Machine-learning estimates, not calculations

4H-SiC, nearest-neighbor Pt<sub>Si</sub>–Ba<sub>Si</sub> pair
functional: surrogate HSE06 hybrid DFT
remark: shallow levels aren't counted
E(+/0) - E<sub>VBM</sub>: 0.57 eV